A fitted model's guesses for possibly hypothetical materials:

Compound & Space group & Functional & Maximum ρλ over the transport axes [×10⁻¹⁶ Ω m²] \\
\hline
Sr2MgMn3Zn4 & P-4m2 & ML-r²SCAN & 39 \\